amorphous Al44Hf33Mg23 oxide / ML-r2SCAN+rVV10 (remark: a learned potential made the glass) / density: 5.75 g/cm³
Al2O3–MgO–SiO2 glass (56.2 mol% Al2O3, 26.6 mol% MgO, 17.2 mol% SiO2) / ML-r2SCAN+rVV10 (remark: a learned potential made the glass) / density: 3.02 g/cm³
CaO-MgO glass (molar ratio 78:22) / ML-r2SCAN+rVV10 (remark: a learned potential made the glass) / density: 2.92 g/cm³
amorphous Al47Se42B11 oxide / ML-r2SCAN+rVV10 (remark: a learned potential made the glass) / density: 3.49 g/cm³
amorphous Co34Ba33Si29La4 oxide / ML-r2SCAN+rVV10 (remark: a learned potential made the glass) / density: 4.65 g/cm³
Co67Nb21Fe12 glass (at.%) / ML-r²SCAN (remark: a learned potential made the glass) / density: 8.79 g/cm³
TeO2-HfO2 glass (molar ratio 52:48) / ML-r2SCAN+rVV10 (remark: a learned potential made the glass) / density: 6.89 g/cm³
Ga11As36Se53 glass (at.%) / ML-r2SCAN+rVV10 (remark: a learned potential made the glass) / density: 4.54 g/cm³
WO3–La2O3–Y2O3 glass (82.4 mol% WO3, 11.8 mol% La2O3, 5.9 mol% Y2O3) / ML-r2SCAN+rVV10 (remark: a learned potential made the glass) / density: 5.88 g/cm³
Ga2O3–SiO2–ZnO glass (28.2 mol% Ga2O3, 46.2 mol% SiO2, 25.6 mol% ZnO) / ML-r2SCAN+rVV10 (remark: a learned potential made the glass) / density: 3.96 g/cm³
Ga17Se61S22 glass (at.%) / ML-r2SCAN+rVV10 (remark: a learned potential made the glass) / density: 3.94 g/cm³
U6Te64Se30 glass (at.%) / ML-r2SCAN+rVV10 (remark: a learned potential made the glass) / density: 5.41 g/cm³
Nb43Ge33Se24 glass (at.%) / ML-r2SCAN+rVV10 (remark: a learned potential made the glass) / density: 6.69 g/cm³
amorphous W58Se35Zr7 oxide / ML-r2SCAN+rVV10 (remark: a learned potential made the glass) / density: 5.16 g/cm³
Ge19Te35S46 glass (at.%) / ML-r2SCAN+rVV10 (remark: a learned potential made the glass) / density: 3.94 g/cm³
Si0.58Y0.42O1.19N0.4 glass / ML-r2SCAN+rVV10 (remark: a learned potential made the glass) / density: 3.86 g/cm³
Sn0.55Al0.25Mg0.2O0.79N0.59 glass / ML-r2SCAN+rVV10 (remark: a learned potential made the glass) / density: 5.32 g/cm³
P2O5–TiO2–Bi2O3 glass (48.1 mol% P2O5, 49.6 mol% TiO2, 2.3 mol% Bi2O3) / ML-r2SCAN+rVV10 (remark: a learned potential made the glass) / density: 3.10 g/cm³
La2O3–Y2O3–Ta2O5 glass (41 mol% La2O3, 31 mol% Y2O3, 28 mol% Ta2O5) / ML-r2SCAN+rVV10 (remark: a learned potential made the glass) / density: 6.62 g/cm³
Ge30As36Se34 glass (at.%) / ML-r2SCAN+rVV10 (remark: a learned potential made the glass) / density: 4.68 g/cm³
HfO2–Al2O3–ZrO2 glass (67.1 mol% HfO2, 24.2 mol% Al2O3, 8.7 mol% ZrO2) / ML-r2SCAN+rVV10 (remark: a learned potential made the glass) / density: 7.23 g/cm³
amorphous Si59B23Mg18 oxynitride with 64% N / ML-r2SCAN+rVV10 (remark: a learned potential made the glass) / density: 2.71 g/cm³
La2O3–ZrO2–Al2O3 glass (63.5 mol% La2O3, 26.1 mol% ZrO2, 10.4 mol% Al2O3) / ML-r2SCAN+rVV10 (remark: a learned potential made the glass) / density: 5.87 g/cm³
Fe41Co24P35 glass (at.%) / ML-r²SCAN (remark: a learned potential made the glass) / density: 6.92 g/cm³